Estimates from a network trained on simulations for possibly hypothetical materials (not calculations)

Q: What does ML-r²SCAN give for orthorhombic NiRe₉Rh₃Ta₈V₃ in Pmmn?
A: The rms Fermi velocity is 3.43 ×10⁵ m/s.